{"formula": "CuAu (101)–Li-terminated γ-LiAlO2-type LiAlO2 (101) interface", "xc": "ML-r²SCAN+rVV10 with HSE06 band edges", "barrier height Φ_Bn [eV]": 3.20}
{"formula": "HfNa2S3", "sg": "Fddd, orthorhombic", "case": "point defect Ni_Hf, growth conditions giving the lowest defect formation energy", "xc": "ML-r²SCAN with HSE06 band edges", "remark": "further charges may be stable", "defect formation enthalpy with the Fermi energy at midgap [eV]": 1.09}
{"formula": "Fe11Ge5", "sg": "Pm-3m, cubic", "xc": "ML-r2SCAN", "Drude plasma energy ħΩ_p [eV]": 4.31}
{"formula": "amorphous B2O3–Lu2O3 (85 mol% B2O3, 15 mol% Lu2O3)", "xc": "ML-r²SCAN+rVV10", "remark": "a learned potential made the glass", "energy of formation from the elements [eV/atom]": -2.76}
{"formula": "CaTa2O6 (calcium metatantalate)", "sg": "Pbcn, orthorhombic", "case": "interchange of one Ca atom and one Ta atom, charge: 0", "xc": "ML-r2SCAN", "formation energy of a pair of neighbouring anti-site defects [eV]": 2.89}
{"formula": "Nd2CaTe4", "sg": "I-42d, tetragonal", "xc": "ML-r²SCAN+rVV10", "directionally averaged lattice thermal conductivity κ_l at 300 K for a monoisotopic composition (Peierls–Boltzmann equation, r2SCAN) [W m-1 K-1]": 0.90}
{"formula": "GaAs0.0625Sb0.9375/Zn0.125Mg0.875Se on GaSb(001)", "xc": "ML-HSE06+SOC", "remark": "this method failed a lab check", "conduction-band edge of Zn0.125Mg0.875Se above that of GaAs0.0625Sb0.9375 [eV]": 0.31}
{"formula": "Tl3Cs2Sb", "sg": "C2/c, monoclinic", "xc": "ML-r²SCAN+rVV10, quasi-harmonic to first order", "mean linear thermal expansion coefficient at 300 K from r2SCAN [×10⁻⁶ K⁻¹]": 28.6}
{"formula": "graphite/monolayer BiOCl", "xc": "ML-r²SCAN+rVV10", "unrelaxed work of separation W_sep [J/m^2]": 0.25}
{"formula": "Se2SiO4", "sg": "P21/c", "case": "N on O's site", "xc": "ML-r²SCAN+rVV10 with HSE06 band edges", "remark": "further charges may be stable", "trap level E_t − E_v (-1/0) [eV]": 1.63}
{"formula": "Ba2Zr3MoF20", "sg": "P1", "xc": "ML-HSE06", "predicted energy band gap [eV]": 3.09}
{"formula": "cubic InSb (110) covered by cubic CoAl (100)", "xc": "ML-r²SCAN+rVV10 with HSE06 band edges", "remark": "this method failed a lab check", "barrier height Φ_Bn [eV]": -0.16}
{"formula": "Al3In8AuCs8", "sg": "R-3c, rhombohedral", "case": "temperature: 300", "xc": "ML-r2SCAN", "directionally averaged lattice thermal conductivity κ_l at 300 K for a monoisotopic composition (Peierls–Boltzmann equation, r2SCAN) [W m-1 K-1]": 0.251}
{"formula": "Be2TeO", "sg": "P-4m2, tetragonal", "xc": "ML-r2SCAN", "electronic contribution to the dielectric constant": 5.62}
{"formula": "Zr4CaN5", "sg": "Immm, orthorhombic", "case": "neutral point defect Va_N, N-rich limit", "xc": "ML-r2SCAN", "formation energy [eV]": 3.70}
{"formula": "NbS2/monolayer TiS3", "xc": "ML-r²SCAN+rVV10 with HSE06 band edges", "remark": "this method failed a lab check", "barrier height Φ_Bn [eV]": 0.96}
{"formula": "MgTa2N4", "sg": "P41212", "case": "(221) surface, from the bulk band edges", "xc": "ML-r2SCAN", "ionization potential (IP) [eV]": 5.47}
{"formula": "amorphous Al59Se34Y7 oxide", "xc": "an ML model of a learned potential", "volumetric mass density [g/cm³]": 3.45}
{"formula": "bilayer NaSnPO3F(OH)", "xc": "ML-r²SCAN+rVV10", "remark": "this method failed a lab check", "W_sep [J/m^2]": 0.565}
{"formula": "K2YInBr6", "sg": "Fm-3m", "xc": "ML-HSE06", "predicted energy band gap [eV]": 3.68}
{"formula": "Ir6Ni12Zn3AlTi8", "sg": "R3, rhombohedral", "xc": "ML-r2SCAN", "E_f [eV/atom]": -0.59}
{"formula": "film of tetragonal HfGeO4 (112) on GaSe (0001) (P63/mmc)", "xc": "ML-r²SCAN+rVV10 with HSE06 band edges", "valence-band edge of HfGeO4 above that of GaSe [eV]": -3.27}
{"formula": "PdNi3H", "sg": "Pm-3m, cubic", "case": "neutral point defect Va_H, H-rich limit", "xc": "ML-r2SCAN", "formation energy [eV]": 0.63}
{"formula": "Cr2AlFeO6", "sg": "R3, rhombohedral", "xc": "ML-r²SCAN+U", "effective mass of a hole (m*_h) [m0]": 7.1}